Re in the Ti matrix (T = 400 K) by ML-r²SCAN => free energy of segregation to grain boundaries -0.43 eV
Se in the Ti matrix (T = 750 K) by ML-r²SCAN => free energy of segregation to grain boundaries -0.58 eV
In in Rh at 400 K by ML-r²SCAN => free energy of segregation to grain boundaries -0.56 eV
O in the Au matrix (T = 400 K) by ML-r²SCAN => free energy of segregation to grain boundaries -0.42 eV
Ba in the Cu matrix (T = 750 K) by ML-r²SCAN => free energy of segregation to grain boundaries -2.28 eV
Re in Cu at 500 K by ML-r²SCAN => free energy of segregation to grain boundaries -0.26 eV
P in the Ni matrix (T = 550 K) by ML-r²SCAN => free energy of segregation to grain boundaries -1.05 eV
Tc in the Cu matrix (T = 750 K) by ML-r²SCAN => free energy of segregation to grain boundaries -0.29 eV
Mg in Mo at 600 K by ML-r²SCAN => free energy of segregation to grain boundaries -0.52 eV
Os in W at 500 K by ML-r²SCAN => free energy of segregation to grain boundaries -1.25 eV
Be in Al at 650 K by ML-r²SCAN => free energy of segregation to grain boundaries -0.37 eV
Tl in Ag at 600 K by ML-r²SCAN => free energy of segregation to grain boundaries -0.24 eV
I dissolved in Co (hcp) at 800 K by ML-r²SCAN => free energy of segregation to grain boundaries -1.14 eV
Tc in the Au matrix (T = 400 K) by ML-r²SCAN => free energy of segregation to grain boundaries -0.12 eV
Sn in the Ti matrix (T = 550 K) by ML-r²SCAN => free energy of segregation to grain boundaries -0.23 eV
V in Ta at 650 K by ML-r²SCAN => free energy of segregation to grain boundaries -0.35 eV
Sc in the Ti matrix (T = 550 K) by ML-r²SCAN => free energy of segregation to grain boundaries -0.12 eV
O in the Ta matrix (T = 900 K) by ML-r²SCAN => free energy of segregation to grain boundaries -1.31 eV
Zr in Ir at 600 K by ML-r²SCAN => free energy of segregation to grain boundaries -0.77 eV
H in the Al matrix (T = 650 K) by ML-r²SCAN => free energy of segregation to grain boundaries -0.19 eV
Zr in the Ag matrix (T = 600 K) by ML-r²SCAN => free energy of segregation to grain boundaries -0.14 eV
Sr in the Co matrix (T = 550 K) by ML-r²SCAN => free energy of segregation to grain boundaries -2.00 eV
Sn in Ti at 700 K by ML-r²SCAN => free energy of segregation to grain boundaries -0.23 eV